In place of calculations or measurements, all entries below give a machine-learned model's estimate of what the named method would yield. Some random noise has been added.

Next is the Au(111)/fluorite-type NiSi2(110) interface after the addition of Cl at a dose of 1.3e15 cm^-2 (remark: not checked against measurements), where ML-predicted r2SCAN puts the interfacial work of separation at about 0.5 J/m^2.
System: the Sr(001)/Zr-terminated aluminium diboride-type ZrB2(0001) junction incorporating 8.7 Cl atoms per square nanometre (remark: this method has passed no lab check, and failed one on pairs that react); functional: ML-predicted r2SCAN+rVV10; impurity-modified work of separation: about 0.7 J/m^2.
Turning to the Rh(001)/HfO2(001) (tetragonal zirconia type) interface after the addition of 6.3e14 N atoms per square centimetre (remark: this method failed a lab check: a work of adhesion's change between two substrates), the ML-predicted r2SCAN+rVV10 interfacial work of separation (both surfaces relaxed, impurity retained by the one that binds it more strongly) amounts to about 1.0 J/m^2.
ML-predicted r2SCAN+rVV10 work of separation (relaxed separated slabs minus the joined interface, per unit area, with the impurity on its preferred side) for Nb(110) bonded to fluorite-type BaF2(110) with C at 1/3 monolayer coverage in between (remark: this method failed a lab check: a work of adhesion's change between two substrates): 0.40 J/m^2.
Estimated relaxed separation energy per unit area for the Pt(111)/delafossite-type PtCoO2(01-12) junction incorporating 7.7e14 H atoms per square centimetre (remark: not checked against measurements) (ML-predicted r2SCAN): 1.1 J/m^2.
